Estimates, from a fitted model

Each compound, then its ML-estimated shear wave velocity [km/s]
Pd3Bi2S6, 1.83
Mn3SnC2, 3.19
LaEr3S6, 2.51
Mg1.8Cd0.2Si0.79Ge0.2Sb0.01, 4.13
CaP2Mg2, 4.31
F2 (No. 194), 1.40
BiPtTeO6 (No. 163), 2.52
Mg2Si0.79Sn0.2Sb0.005O0.005 (No. 225), 4.30